Machine-learning estimates, not calculations

Compound	Method	Work of interfacial separation [J m⁻²]
F-43m GaP(110) on P42/mnm MnF2(100)	ML-predicted r2SCAN+rVV10	0.55